Estimates from a network trained on simulations for possibly hypothetical materials (not calculations)

ML-DFT-r2SCAN run on Li(H₂SiO₃)(HSiO₃) (space group Pc, no. 7) finished: electronic permittivity = 2.29
ML-r2SCAN and HSE06 run on Sr₂Li₃SiNiB₃O₁₁ (space group P1̄, no. 2) finished: electronic permittivity = 2.80
ML-r2SCAN+U+rVV10 and HSE06 run on ZnSn₃O₁₀ (space group Cc, no. 9) finished: electronic permittivity = 3.49
ML-DFT-HSE06 run on Ca₇GeSb₄H₂O (space group I4/mmm, no. 139) finished: electronic permittivity = 9.4